Estimated by a model fitted to DFT

When diffusing In interstitials, q = +1 in CdTe (F-43m) (zinc-blende) is calculated with estimated HSE06, the kinetic barrier to long-range diffusion is 0.9 eV.
When a Si_i interstitial beside C on the Si site in diamond cubic Si (Fd-3m) is calculated with estimated HSE06, the complex binding energy for total charge +2 is 0.77 eV.